# Neural-network predictions for known or invented materials (not first-principles results)

According to ML-r2SCAN meta-GGA, 86.4SiO2·10.8La2O3·2.8Al2O3 glass (remark: a learned potential made the glass) has an estimated electronic band gap taking tail states into account of 4.49 eV. At the ML-r2SCAN meta-GGA level, Si0.59Al0.41O1.283N0.341 glass (remark: a learned potential made the glass) shows an estimated electronic band gap taking tail states into account of 3.77 eV. At the ML-r2SCAN meta-GGA level, 39.8La2O3·37.2Al2O3·23SiO2 glass (remark: a learned potential made the glass) shows an estimated electronic band gap taking tail states into account of 4.22 eV. At the ML-HSE06 hybrid DFT level, Ga7Ge23Se70 glass (remark: a learned potential made the glass) shows an estimated E_g excluding tail states of 2.24 eV. According to ML-r2SCAN meta-GGA, amorphous Si56Al44 oxide (remark: a learned potential made the glass) has an estimated electronic band gap taking tail states into account of 4.63 eV. At the ML-r2SCAN meta-GGA level, 48Al2O3·39Ga2O3·13Ta2O5 glass (remark: a learned potential made the glass) shows an estimated electronic band gap taking tail states into account of 3.81 eV. According to ML-r2SCAN meta-GGA, 47.1Al2O3·52.9SiO2 glass (remark: a learned potential made the glass) has an estimated electronic band gap taking tail states into account of 4.42 eV. According to ML-r2SCAN+D3, amorphous Al24Ge17S59 (remark: a learned potential made the glass) has an estimated E_g excluding tail states of 2.45 eV. According to ML-r2SCAN meta-GGA, amorphous Si68Al26Sc6 oxynitride with 20% N (remark: a learned potential made the glass) has an estimated electronic band gap taking tail states into account of 3.45 eV. At the ML-r2SCAN+D3 level, Ge9Sb37S54 glass (remark: a learned potential made the glass) shows an estimated E_g excluding tail states of 1.72 eV. At the ML-HSE06 hybrid DFT level, amorphous Si64Sr30Ti6 oxide (remark: a learned potential made the glass) shows an estimated electronic band gap taking tail states into account of 4.75 eV. At the ML-r2SCAN+D3 level, Ge24Si26As8Te31S11 glass (remark: a learned potential made the glass) shows an estimated E_g excluding tail states of 1.25 eV. At the ML-r2SCAN+D3 level, amorphous Ge9As10Te64Se17 (remark: a learned potential made the glass) shows an estimated E_g excluding tail states of 1.04 eV. According to ML-r2SCAN meta-GGA, amorphous As68Ta23La9 oxide (remark: a learned potential made the glass) has an estimated electronic band gap taking tail states into account of 3.47 eV. At the ML-HSE06 hybrid DFT level, Si0.85Y0.15O1.128N0.531 glass (remark: a learned potential made the glass) shows an estimated electronic band gap taking tail states into account of 4.59 eV. At the ML-HSE06 hybrid DFT level, Mg0.54Si0.46O0.792N0.445 glass (remark: a learned potential made the glass) shows an estimated electronic band gap taking tail states into account of 4.00 eV.